Approximate values: calculated results with some random noise added.

The E_b for neutral defects (> 0 is attractive) that approximate hybrid DFT (HSE06) assigns to the F_O-F_O complex in quartz-type GeO2 is about 2.9 eV.
In the approximate hybrid DFT (HSE06) description of La migration by the vacancy mechanism in HfO2 (P21/c, monoclinic, on Hf's site, paired with a vacancy of Hf, charge -5), the migration barrier E_m in the [0 0 1] direction is about 2.85 eV.
The approximate r2SCAN (Ansatz, unrelaxed, k points: 2, spin orbit: False) prediction for the electron injection barrier shift of Sb for Si in the film (site 1, with 1 Ti and 3 Si as neighbours) at a contact of amorphous Ti0.50Si0.50 on Si, sample 10 is about -0.22 eV.
Evaluating the E_b for (Al_Hf-H_i)^{2-} formed from Al_Hf^{-} + H_i^{-} (> 0 is attractive) for Al on Hf's site next to interstitial H in HfO2 (Pca21) with approximate hybrid DFT (HSE06) gives about -0.24 eV.
As for the Ga0.1875In0.8125P/Al0.375In0.625As heterojunction on a (110) InP substrate, the E_v(In0.8125Ga0.1875P) - E_v(In0.625Al0.375As) with approximate HSE06+SOC comes out at 0.12 eV.
The approximate hybrid DFT (HSE06) prediction for the migration barrier E_m in the [0 1 0] direction of Ni_i migration in β-Ga2O3 (singly positive, unpaired electrons: 1) is about 0.9 eV.
Estimated ΔG_seg at grain boundaries for cadmium in molybdenum at 500 K (approximate DFT (r2SCAN)): about -1.5 eV.
At the approximate DFT (r2SCAN) level, the highest saddle-point energy for solute jumps for diffusion of the In_Au-V_Au complex in Au is 0.74 eV.
For the Ga_Ti-Al_Ti complex in rutile TiO2 (P4_2/mnm, no. 136) (remark: sensitive to the host's soft mode), the E_b for neutral defects (> 0 is attractive) at the approximate hybrid DFT (HSE06) level of theory is 0.17 eV.
With exchange and correlation described by approximate DFT (r2SCAN), the interfacial segregation energy (Si bulk reference) for Al replacing Ge or Si at the interface between Si0.75Ge0.25 and the Si(110) substrate (2D concentration of 1.19×10¹⁴ atoms per cm²) (remark: the alloy is an ordered stand-in) is about -0.19 eV.
The approximate DFT (r2SCAN) functional places the migration energy in the (0 0 1) plane for Co_i migration in AlN (net charge 0, unpaired electrons: 1) (remark: The lowest form's or the saddle's largest moves, in the smaller cell and then in HSE06, add up to over 0.8 Å, so HSE06's value is less sure) at 0.71 eV.
When N on O's site next to Zr on Al's site in α-Al2O3 (R-3c) is treated with approximate hybrid DFT (HSE06), the E_b for neutral defects (> 0 is attractive) is 4.54 eV.
The E_b for n-type limit, E_F = E_c (> 0 is attractive) obtained with approximate hybrid DFT (HSE06) for the Li_Ga-Al_Ga complex in GaN is -0.2 eV.
Property: triple donor level (3+/2+) above E_v; system: the N_O-Ga_Al complex in sapphire (Al2O3); approximate hybrid DFT (HSE06) value: about 0.84 eV.
Next is a vacancy of O next to interstitial H in hexagonal La2O3 (P-3m1) (remark: the atom fills the vacancy), where approximate hybrid DFT (HSE06) puts the E_b for neutral defects (> 0 is attractive) at 2.65 eV.
